| Formula | Space group | Method | Result |
|---|---|---|---|
| tetragonal CuInS2(110) on a tetragonal SnO2(100) substrate | - | ML-r2SCAN+rVV10 | shortest distance across 2.09 Å |
| Zr9Te16O | I41/amd, tetragonal | ML-r²SCAN | elastic constant (C44) 18.1 GPa |
| Pb5Hf3Ge2O15 | P1, triclinic | ML-r²SCAN | mean longitudinal polar phonon 48.6 meV |
| Zr2In | I4/mmm, tetragonal | ML-r²SCAN | interband ε2 (1 eV) 27.4 |
| In0.125Al0.25Ga0.625Sb/Ga0.8125Al0.1875Sb heterojunction, pseudomorphic on InAs(001) | - | ML-HSE06+SOC | estimated first layer's gap 0.83 eV |
| La3Sc2CrWO12 | Cc | ML-r2SCAN+U | vibrational free energy (200 K) 52.0 meV/atom |
| Ca2Cr2GePbO8 | Cmmm, orthorhombic | ML-r2SCAN+U | longitudinal sound speed 6.56 km/s |
| Sr3Ca3Co2Se8O24 | I41/a | ML-r2SCAN+U | elastic constant (C33) 89 GPa |